Surrogate-model predictions

ML-estimated HSE run on alpha-quartz SiO2 in P3221, P on O's site next to P on O's site finished: E_bind ((P_O-P_O)^- from P_O^- + P_O^0, positive = bound) = 1.56 eV
ML-HSE run on diamond cubic Si in Fd-3m, Bi on Si's site next to interstitial Na finished: E_bind (neutral pair from neutral constituents, positive = bound) = 0.18 eV
ML-estimated HSE run on baddeleyite-type HfO2, (C_O–Re_Hf) defect complex finished: E_bind (EF at the CBM, positive = bound) = -0.37 eV
ML-predicted HSE run on alpha-Al2O3 in R-3c, defect pair of substitutional Y on the Al site and a vanadium interstitial defect finished: E_bind ((Y_Al-vanadium_i)^3+ from Y_Al^0 + vanadium_i^3+, positive = bound) = 0.28 eV
surrogate HSE run on 4H-SiC in P63mc, (Ga_C–Na_i) defect complex finished: E_bind (neutral pair from neutral constituents, positive = bound) = 2.82 eV
surrogate HSE run on c-BN, (Na_B–Ni_i) defect complex finished: E_bind ((Na_B-Ni_i)^+ from Na_B^0 + Ni_i^+, positive = bound) = 2.79 eV
estimated HSE run on wurtzite GaN, (Ta_Ga–Li_i) defect complex finished: E_bind (EF at the CBM, positive = bound) = 0.28 eV
ML-estimated HSE run on wurtzite AlN in P63mc, Si on Al's site next to interstitial K finished: E_bind ((Si_Al-K_i)^2+ from Si_Al^+ + K_i^+, positive = bound) = -0.5 eV